formula  space group  case  method  remark  result
TiIr3 on ZnSe(001)  -  -  ML-r2SCAN  -  specific interface energy γ$_i$ 1.03 J/m^2
trigonal SrHfCrO6  P312  at 300 K  ML-r2SCAN  -  isotopically pure lattice thermal conductivity 2.43 W/(m K)
a-Ag$_8$Ge$_{24}$Si$_{26}$Te$_{42}$  -  -  ML-r2SCAN  a learned potential made the glass  static relative permittivity ε$_r$ 22.7
Li$_2$O (111) covered by Re (0001)  -  -  ML-r2SCAN+rVV10  this method failed a lab check  work of separation 0.66 J/m^2